ML-r2SCAN gives amorphous Ni62Zr14Fe24 (remark: a learned potential made the glass) a density of 8.3 g/cm³.

ML-r2SCAN gives Ta<sub>2</sub>RuTe<sub>4</sub> in P-1, triclinic an estimated band gap of 0.0 eV.

ML-r2SCAN with HSE06 band edges predicts that Tm on Mg's site in RbMgF3 in P63/mmc (remark: further charges may be stable; 4f levels left out) has a transition level above valence band (+1/0) of 8.1 eV.

ML-r2SCAN gives Nd<sub>3</sub>Co<sub>2</sub>Ni<sub>4</sub>B<sub>6</sub> in I4/mmm, tetragonal a phonon-limited resistivity at 300 K of 38 μΩ cm.

ML-PBEsol with spin–orbit coupling predicts that Sc<sub>5</sub>Tl<sub>2</sub>B<sub>8</sub> in R-3m, rhombohedral has a phonon-limited resistivity at 300 K of 21 μΩ cm.

ML-r2SCAN gives Zr<sub>2</sub>CdIn in Cmmm, orthorhombic a bulk modulus of 96 GPa.

ML-HSE06 gives C<sub>12</sub>H<sub>10</sub>N<sub>4</sub>O<sub>3</sub> in P-1, triclinic an electronic permittivity of 3.1.

ML-RPBE predicts that In<sub>2</sub>CoOs(110) surface in Fm-3m, cubic has an adsorption energy of H by RPBE of -0.6 eV.